These calculated values have been blurred a little, so none is exact

Q: What does approximate DFT-HSE06 give for Na on Mg's site next to Sc on Mg's site in MgO (Fm-3m)?
A: The pairing energy (EF = Ev + Eg/2, energy cost of separating the pair) is 0.42 eV.

Task: estimate the approximate DFT-HSE06 result for W on Hf's site next to Zr on Hf's site in monoclinic HfO2 (P21/c).
Answer: pairing energy ((W_Hf–Zr_Hf)^+2 formed from W_Hf^+2 + Zr_Hf^0, energy cost of separating the pair) -0.5 eV

Task: estimate the approximate DFT-HSE06 result for Si_Ga–Mn_Ga in wurtzite GaN.
Answer: pairing energy ((Mn_Ga–Si_Ga)^+2 formed from Mn_Ga^+1 + Si_Ga^+1, energy cost of separating the pair) 0.13 eV

Task: estimate the approximate DFT-HSE06 result for interstitial O next to interstitial O in monoclinic ZrO2 (P21/c).
Answer: pairing energy ((O_i–O_i)^-2 formed from O_i^-2 + O_i^0, energy cost of separating the pair) 0 eV

Task: estimate the approximate DFT-HSE06 result for Va_B–Si_B in cubic BAs.
Answer: pairing energy ((Si_B–Va_B)^+1 formed from Si_B^+1 + Va_B^0, energy cost of separating the pair) -0.17 eV

Q: What does approximate DFT-HSE06 give for Y_Zr–Sr_Hf in HfZrO4 (hafnium zirconium oxide) (Pc) (atomically ordered alloy) (remark: the host may rearrange around Sr_Hf–Y_Zr(0); the host may rearrange around Sr_Hf(+1))?
A: The pairing energy ((Sr_Hf–Y_Zr)^0 formed from Sr_Hf^+1 + Y_Zr^-1, energy cost of separating the pair) is -0.04 eV.

Task: estimate the approximate DFT-HSE06 result for N_O–C_O in alpha-Al2O3 (R-3c).
Answer: pairing energy ((C_O–N_O)^+1 formed from C_O^+1 + N_O^0, energy cost of separating the pair) 2.79 eV

Task: estimate the approximate DFT-HSE06 result for O_i–As_Si in low quartz (SiO2).
Answer: pairing energy (EF = Ev + Eg/2, energy cost of separating the pair) 2.67 eV